Predictions of a model fitted to DFT for possibly hypothetical materials (not simulated directly).

Within ML-r2SCAN+rVV10, AlC3NS2Cl5 (space group P-1) is found to have an effective hole mass of 6 m₀.

SrNi3B2 (space group P6/mmm) was studied in ML-r²SCAN, where its Drude plasma frequency equals 4.1 eV.